Surrogate-model predictions

According to surrogate r²SCAN+rVV10, Pb(111) on YVO4(110) (zircon structure) (remark: this method failed a lab check: a work of adhesion's change between two substrates) has a W_sep of 0.45 J m⁻². At the surrogate r²SCAN+rVV10 level, Cmcm Sr3Sn2O7(100) on Fm-3m NaBr(100) shows a W_sep of 0.85 J m⁻². At the surrogate r²SCAN+rVV10 level, fluorite-type PtIn2(111) on cubic Rb2Te(111) (remark: this method failed a lab check: work of separation) shows a W_sep of 0.37 J m⁻². According to surrogate r²SCAN+rVV10, B2 YAg(110) on rhombohedral RbErS2(0001) (remark: this method failed a lab check: work of separation) has a W_sep of 0.26 J m⁻². At the surrogate r²SCAN+rVV10 level, tetragonal Mo5Si3(100) on hexagonal Cr2AlC(0001) shows a W_sep of 5.05 J m⁻². According to surrogate r²SCAN+rVV10, a Ce(001)/B-terminated VB2(0001) (aluminium diboride structure) stack (remark: this method has passed no lab check, and failed one on pairs that react) has a W_sep of 4.4 J m⁻². According to surrogate r²SCAN+rVV10, an Au(001)/C(001) (diamond structure) stack (remark: this method failed its lab check) has a W_sep of 2.25 J m⁻². According to surrogate r²SCAN+rVV10, cubic ScPtSb(110) on orthorhombic RuSb2(110) has a W_sep of 1.59 J m⁻². At the surrogate r²SCAN+rVV10 level, Pnma PtSi(011) on I4/mmm Pt2Si(101) shows a W_sep of 2.45 J m⁻². According to surrogate r²SCAN+rVV10, an In(101)/YSi(010) (CrB structure) stack (remark: this method has passed no lab check, and failed one on pairs that react) has a W_sep of 1.56 J m⁻². At the surrogate r²SCAN+rVV10 level, a La(001)/Si-terminated V3Si(111) (A15 structure) stack (remark: this method has passed no lab check, and failed one on pairs that react) shows a W_sep of 2.79 J m⁻². At the surrogate r²SCAN+rVV10 level, orthorhombic Fe3Al2Si4(010) on hexagonal Ti3Se4(10-10) shows a W_sep of 2.38 J m⁻². At the surrogate r²SCAN+rVV10 level, a Ni(111)/ZnWO4(010) (wolframite structure) stack (remark: this method failed a lab check: a work of adhesion's change between two substrates) shows a W_sep of 1.16 J m⁻². At the surrogate r²SCAN+rVV10 level, Pbcn W2C(010) on Fm-3m Au(111) shows a W_sep of 3.26 J m⁻². At the surrogate r²SCAN+rVV10 level, a Ni(111)/TiSi2(010) (C54 structure) stack (remark: this method has passed no lab check, and failed one on pairs that react) shows a W_sep of 4.11 J m⁻². According to surrogate r²SCAN+rVV10, P6/mmm AlB2(0001) on Fm-3m PrH2(111) has a W_sep of 2.36 J m⁻².